Estimated by a model fitted to DFT

a SrMg$_2$Sb$_2$(10$\bar{1}$1)/InN(10$\bar{1}$0) junction was studied in ML-r2SCAN+rVV10, where its interfacial work of separation equals 1.24 J m⁻².

Within ML-r2SCAN+rVV10, a Nb$_2$B$_3$(010)/ferroelectric orthorhombic HfO$_2$(100) junction (remark: this method failed a lab check: work of separation) is found to have an interfacial work of separation of 2.32 J m⁻².